Estimated by a model fitted to DFT

According to ML-r²SCAN+rVV10, the VIr3 (110)/InGaSb2 (100) [zincblende (110)] interface (remark: this method failed a lab check: work of separation) has a work of separation per unit area of 3.01 J/m^2. At the ML-r²SCAN+rVV10 level, the orthorhombic SrZrO3 (010)/Li2PdO2 (001) interface shows a work of separation per unit area of 1.65 J/m^2. At the ML-r²SCAN+rVV10 level, Pm-3m Po(100) on P63/mmc LiO(11-20) (remark: this method failed a lab check: work of separation) shows a work of separation per unit area of 0.67 J/m^2. According to ML-r²SCAN+rVV10, I4/mcm Ir3Si(101) on P4/nmm Bi2OS2(001) (remark: this method failed a lab check: work of separation) has a work of separation per unit area of 1.63 J/m^2.